Surrogate-model predictions for materials that may not exist (not simulated directly)

| formula | space group | case | method | remark | result |
|---|---|---|---|---|---|
| SnSbN3 | P21 | - | ML-DFT-HSE06 | - | predicted E<sub>g</sub> 2.05 eV |
| P<sub>2</sub>Zr<sub>3</sub> (20-21) surface | P6<sub>3</sub>/mmc | - | ML-DFT-r2SCAN | - | surface energy σ 1.74 J m⁻² |
| C<sub>14</sub>H<sub>17</sub>N<sub>3</sub>O<sub>4</sub>S | P-1 | - | ML-r²SCAN+rVV10 | - | CBM effective mass 8.7 m0 |
| C18Cs17ClN2O2 | P-1 | - | ML-r²SCAN+rVV10 | - | CBM effective mass 1.50 m0 |
| magnesium metal | I4/mmm | dilute limit of Ir doping | ML-DFT-r2SCAN | - | enthalpy of solution from the pure element -0.96 eV |
| C<sub>7</sub>H<sub>11</sub>NO<sub>7</sub> | P2<sub>1</sub> | - | ML-DFT-HSE06 | - | predicted E<sub>g</sub> 5.89 eV |
| O<sub>12</sub>Sn<sub>4</sub>SrZn<sub>3</sub> | Im-3 | - | ML-DFT-r2SCAN | - | modulus of rigidity (G) 91 GPa |
| Sr2PdSn3 | Cmcm | Sn and Sr on each other's sites, charge: 0 | ML-DFT-r2SCAN | - | formation energy of a close antisite pair 2.43 eV |
| tetragonal PdHg(111)/trigonal CaZn<sub>2</sub>P<sub>2</sub>(10-11) contact | - | - | ML-r²SCAN+rVV10 with HSE06 band edges | this method failed a lab check | Φ<sub>Bn</sub> 1.03 eV |
| In(101) on top of LaScO<sub>3</sub>(100) (orthorhombic perovskite structure) | - | - | ML-r²SCAN+rVV10 with HSE06 band edges | - | Φ<sub>Bn</sub> 2.09 eV |
| a-P<sub>0.9</sub>Sc<sub>0.07</sub>Si<sub>0.03</sub>O<sub>2.415</sub> | - | - | ML-r²SCAN+rVV10 | a learned potential made the glass | mass density 2.58 g/cc |
| C<sub>10</sub>H<sub>12</sub>Cl<sub>2</sub>N<sub>2</sub>Si | C2/c | - | ML-r²SCAN+rVV10 | - | hole effective mass m<sub>h</sub>* 7.8 m0 |
| Ba<sub>2</sub>GaGe<sub>5</sub>HfY (10-10) surface | P6<sub>3</sub>mc | - | ML-DFT-r2SCAN | - | surface energy σ 0.78 J m⁻² |
| Ta<sub>3</sub>Ba/a-SiO<sub>2</sub> stack | - | - | ML-DFT-r2SCAN | a learned potential made the glass | unrelaxed work of separation 2.14 J m⁻² |
| a-Si<sub>0.52</sub>La<sub>0.48</sub>O<sub>1.76</sub> | - | - | ML-r²SCAN+rVV10 | a learned potential made the glass | modulus of elasticity in tension 76 GPa |
| Bi<sub>2</sub>Mg<sub>2</sub>Sr<sub>6</sub>Te<sub>5</sub> | R-3m | Bi vacancy (V<sub>Bi</sub>) | ML-r²SCAN+rVV10 with HSE06 band edges | further charges may be stable | (+1/0) charge transition level above the VBM 1.40 eV |
| As<sub>6</sub>Ca<sub>6</sub>O<sub>24</sub>W | P-1 | - | ML-r²SCAN, averaged at 300 K, over all directions | - | average hole effective mass 14.8 m0 |
| TiCo2 on GaN(0001) | - | - | ML-DFT-r2SCAN | - | interfacial energy σ 0.78 J m⁻² |
| CdGdO<sub>6</sub>Pu | C2/c | - | ML-DFT-r2SCAN | - | CBM effective mass 9.7 m0 |
| amorphous Sc42P29Hf29 oxynitride with 9% N | - | - | ML-r²SCAN+rVV10 | a learned potential made the glass | modulus of elasticity in tension 111 GPa |
| cubic KBr(100)/tetragonal SrO<sub>2</sub>(001) heterojunction | - | - | ML-r²SCAN+rVV10 with HSE06 band edges | - | valence band step from SrO<sub>2</sub> to KBr -0.67 eV |
| Im-3m V(100) on Pnma Sr3SiO(010) | - | - | ML-r²SCAN+rVV10 with HSE06 band edges | this method failed a lab check | Φ<sub>Bn</sub> 0.62 eV |
| GaN channel with an a-La<sub>0.6</sub>Sc<sub>0.4</sub>O<sub>1.5</sub> dielectric | - | - | ML-r²SCAN with hybrid band edges | a learned potential made the glass; this method failed a lab check | electron injection barrier 1.73 eV |
| Cd0.0625Mg0.9375S/ZnSe on Al0.8125Ga0.1875As(001) | - | - | ML-HSE06+SOC | this method failed a lab check | conduction band step from Cd<sub>0.0625</sub>Mg<sub>0.9375</sub>S to ZnSe -0.44 eV |